Estimated by a model fitted to DFT

## CuAu-type InGaAs2, Ta on In's site next to a vacancy of In, an ordered alloy
surrogate HSE06 results
pair binding energy at total charge -1: 1.17 eV

## zinc-blende GaAs, 1NN complex of substitutional Li on the Ga site with a single C atom replacing As
estimated HSE06 results
binding energy (attraction positive) for C_As(-1) + Li_Ga(-2) → C_As–Li_Ga(-3): -0.72 eV

## θ-Al2O3, Fe on Al's site next to S on O's site
ML-predicted HSE06 results
binding energy associated with Fe_Al(0) + S_O(+1) → Fe_Al–S_O(+1): 0.95 eV

## orthorhombic Si2N2O, Co_i defect immediately neighbouring Be occupying one Si site
estimated HSE06 results
association energy for Be_Si(-1) + Co_i(+1) → Be_Si–Co_i(0): 2.93 eV

## rock-salt MgO, first-neighbour pair formed by substitutional Ca on the Mg site and Li occupying one Mg site
estimated HSE06 results
pair binding energy at total charge -1: 0.08 eV

## monoclinic HfO2, Si at a site normally held by O and the H_i defect side by side
estimated HSE06 results
binding energy of the pair in charge state +7: -1.27 eV

## monoclinic ZrO2 (space group P21/c), 1NN complex of the Fe interstitial with the Ge-on-Zr substitution
ML-HSE06 results
binding energy (attraction positive) for Ge_Zr(0) + Fe_i(+1) → Ge_Zr–Fe_i(+1): 0.63 eV

## 3C-SiC, V_C defect with Cl at a site normally held by C as its nearest neighbour
ML-predicted HSE06 results
neutral complex dissociation energy: 1.94 eV

## β-Ga2O3, substitutional P on the Ga site as a nearest neighbour of interstitial Ga
surrogate HSE06 results
binding energy for P_Ga(0) + Ga_i(+1) → P_Ga–Ga_i(+1): 1.63 eV

## rhombohedral LaAlO3 (space group R-3c), P_Al-V_Al pair
ML-HSE06 results
complex binding energy for total charge +2: 0.43 eV

## diamond cubic Si, arsenic at a substitutional site neighboring vanadium at an interstitial site
surrogate DFT-HSE06 results
pair binding energy (neutral pair from neutral constituents, > 0 is attractive): 0.49 eV

## ZB InP, substitutional S on the P site as a nearest neighbour of substitutional Ge on the In site
surrogate HSE06 results
neutral complex dissociation energy: -0.26 eV